Surrogate-model predictions for materials that may not exist (not first-principles results).

Calculations on O vacancy in SrTeO4 (space group Pnma) with ML-r2SCAN with HSE06 band edges (remark: further charges may be stable) yield a charge-state transition level (+/0) referenced to the VBM of 1.51 eV.
With ML-DD-RSH-CAM, we obtain for Hf on W's site in WO(P2O7) (space group C2/m) (remark: further charges may be stable) a charge-state transition level (+/0) referenced to the VBM of 1.91 eV.